# Approximate values from a learned model for known or invented materials

Calculations on a scandium antisite on the molybdenum site in scandium molybdenum oxide (Sc2MoO6) in P42/mnm (in the growth environment that most promotes this defect) with ML-r2SCAN with HSE06 band edges (remark: further charges may be stable) yield a formation energy with Fermi level in mid gap of 2.98 eV.